Zr$_2$Ni$_9$Tl (P4/mmm, no. 123) | ML-r2SCAN | plasma frequency: 2.46 eV
W$_9$Fe$_2$Si (P4/mmm, no. 123) | ML-r2SCAN | plasma frequency: 3.25 eV
Ta$_2$Nb$_3$W$_2$ (C2/m, no. 12) | ML-r2SCAN | plasma frequency: 6.47 eV
Y$_3$AlGa$_8$Rh$_2$ (C2/m, no. 12) | ML-r2SCAN | plasma frequency: 3.33 eV
LaY$_2$HfAl$_2$Pd$_5$ (P1, no. 1) | ML-r2SCAN | plasma frequency: 2.67 eV
YTa$_7$Nb$_{21}$AlIr$_7$ (Cm, no. 8) | ML-r2SCAN | plasma frequency: 3.07 eV
TaPd$_2$Zn (P4/mmm, no. 123) | ML-r2SCAN | plasma frequency: 5.80 eV
La$_2$RhNi$_3$ (R$\bar{3}$m, no. 166) | ML-r2SCAN | plasma frequency: 3.50 eV
Cr3Se4 (P63/m) | ML-r2SCAN | plasma frequency: 1.48 eV
Sc$_2$AlGa$_4$Cu$_3$Rh$_2$ (R$\bar{3}$m, no. 166) | ML-r2SCAN | plasma frequency: 4.62 eV
RuRhAlGe (F-43m) | ML-r2SCAN | plasma frequency: 4.12 eV
MgGa$_3$Al (Cmce, no. 64) | ML-r2SCAN | plasma frequency: 5.79 eV